Output of a DFT surrogate for real and hypothetical materials (not calculations):

TiNb2Rh9 [P4/mmm] / ML-DFT (r2SCAN) / reflectance (550 nm) 65.3 %
CoSi2Zr2 [No. 12] / ML-DFT (r2SCAN) / reflectance (550 nm) 48.8 %
La3In7 [Cmmm] / ML-DFT (r2SCAN) / reflectance (550 nm) 65.9 %
Cu2LaO4Sb2Se2 [No. 139] / ML-r2SCAN+rVV10 / reflectance (550 nm) 27.3 %
Rh7Sc4Si6 [No. 229] / ML-DFT (r2SCAN) / reflectance (550 nm) 54.6 %
Zr2N [R-3m] / ML-DFT (r2SCAN) / reflectance (550 nm) 50.8 %
N4Ti3Y [No. 221] / ML-DFT (r2SCAN) / reflectance (550 nm) 35.6 %
Sb3Au9Pt2 [Immm] / ML-DFT (r2SCAN) / reflectance (550 nm) 63.8 %
Ac4Pt3Te [No. 38] / ML-DFT (r2SCAN) / reflectance (550 nm) 34.8 %
Mg9TiCu5Au6 [P2] / ML-DFT (r2SCAN) / reflectance (550 nm) 72.7 %
AlCoIrZr [No. 216] / ML-DFT (r2SCAN) / reflectance (550 nm) 43.5 %
Mg29Ag9Ge2 [P63/mmc] / ML-DFT (r2SCAN) / reflectance (550 nm) 79.1 %